Estimates, from a fitted model

For each compound: ML-estimated volume per atom [Å³ per atom]; ML-estimated formation enthalpy [eV per atom]
Ta4Co2C | 14.03, -0.40
K2O9Pb3Zr | 15.23, -1.74
SrS0.7O0.3 | 24.1, -2.59
KPPb0.25Zn0.75S4 | 24.8, -0.85
K2Rb2ZnCd2Cl10 | 28.3, -1.82
Al0.01La0.99Ni0.84Bi2.04 | 26.2, -0.67
PrZr4Co2Ge2Rh2 | 17.95, -0.78
Cu2O7PrSr2Tl | 13.76, -2.11